Properties predicted by machine learning for known or invented materials.

## NiNb2O6 in C2/c, (132) surface, from the bulk band edges
ML-HSE06 results
ionization energy: 8.8 eV

## Zr<sub>6</sub>OsSb<sub>2</sub>(10-10) slab in P-62m, No. 189
ML-r2SCAN results
work function: 3.8 eV

## Cu3Au(111) on Nb2C(01−11) (anti-CdI2 structure)
ML-r²SCAN+rVV10 results
remark: this method failed a lab check
work of separation: 3.1 J/m²

## Ge/In0.3125Al0.6875As0.0625P0.9375 on AlAs(001)
ML-HSE06 + spin-orbit coupling results
remark: this method failed a lab check
electron barrier from the first layer into the second: 0.0 eV

## Hf<sub>0.37</sub>La<sub>0.31</sub>Al<sub>0.25</sub>Zr<sub>0.07</sub>O<sub>1.272</sub>N<sub>0.298</sub> glass
ML-r²SCAN with HSE06's shift results
remark: a learned potential made the glass; this method failed a lab check
estimated Tauc gap: 4.0 eV

## Hf in P63/mmc, dilute Nb solute
ML-r2SCAN results
heat of solution from its element: 0.6 eV

## Ni<sub>6</sub>SnGe(210) slab in P4/mmm, No. 123
ML-RPBE results
adsorption energy of COOH by RPBE: -0.8 eV

## Ag<sub>2</sub>Al<sub>2</sub>TeS<sub>3</sub> in C2, No. 5, P substitutional on S, under the most favorable growth conditions for the defect
ML-r²SCAN with HSE06 band edges results
remark: further charges may be stable
formation energy with Fermi level in mid gap: 1.0 eV

## P<sub>2</sub>Te<sub>3</sub> in P-1, No. 2, calculated at 300 K
ML-r²SCAN+rVV10 results
isotopically pure lattice thermal conductivity: 1.0 W/(m K)

## Pt(111) [Fm-3m] contact on NiCl<sub>2</sub>(0001) [R-3m]
ML-r²SCAN+rVV10 with HSE06 band edges results
remark: this method failed a lab check
electron barrier: 1.5 eV

## Si<sub>16</sub>S<sub>8</sub>Se<sub>76</sub> glass
ML-r²SCAN+D3 results
remark: a learned potential made the glass
estimated gap without tail states: 1.9 eV

## Ge<sub>13</sub>Te<sub>9</sub>S<sub>78</sub> glass
ML-r²SCAN with HSE06's shift results
remark: a learned potential made the glass; this method failed a lab check
estimated Tauc gap: 1.9 eV